Learned estimates of DFT results:

Crystal	Space group	Method	Remark	Result
film of crystalline AlW on Al2O3	-	ML-DFT (r2SCAN)	a learned potential made the glass; this method failed a lab check	metal gate effective work function 3.9 eV
F-43m GaSb(110) on P4mm BaTiO3(110)	-	ML-r2SCAN+rVV10 with HSE06 band edges	-	VBO (GaSb − BaTiO3) 3.3 eV
Ga2In5Sn3 (010)	Cmmm	ML-RPBE	-	RPBE-calculated nitrogen adsorption energy ΔE_N* 1.2 eV
Pd4AgSn	F-43m	ML-r2SCAN, quasi-harmonic to first order	-	mean linear thermal expansion coefficient at 300 K from r2SCAN 15 ppm/K
Bi3Fe2O10Sb	P21	ML-HSEsol	-	total (electronic + ionic) dielectric constant 31
Al3Sc(111) in contact with LaScO3(100)	-	ML-r2SCAN+rVV10	this method failed a lab check	ideal work of separation (W_sep) 1.4 J m-2
Y3RuO7	Cmcm	ML-DFT (r2SCAN)	-	predicted energy band gap 1.1 eV
AgLiNd2Se4	P2/m	ML-r2SCAN+rVV10	-	bulk modulus K 55 GPa
Ba2TiZn	Fm-3m	ML-DFT (r2SCAN)	-	Drude plasma frequency 2.6 eV
GaLaSe2	R-3m	ML-DFT (r2SCAN)	-	hole eff. mass 0.30 mₑ
a-Te0.42Ge0.41As0.12Se0.05	-	ML-r2SCAN+rVV10	a learned potential made the glass	volumetric mass density 5.3 g/cm3
Ba4Sc4Cu4Se9O3	P21/m	ML-DFT (r2SCAN)	-	high-frequency dielectric constant ε∞ 7.4